Predictions of a model fitted to DFT for real and hypothetical materials.

| compound | functional | remark | formation energy relative to the pure elements [eV per atom] |
|---|---|---|---|
| glassy germanium-tellurium-selenium (22 at.% Ge, 4 at.% Te and 74 at.% Se) | ML-r2SCAN+rVV10 | a learned potential made the glass | -0.10 |